Estimated by a model fitted to DFT

Formula; Case; Method; Migration barrier [eV]
3C-SiC; +3 state of the interstitial N atom; surrogate r2SCAN; 2.55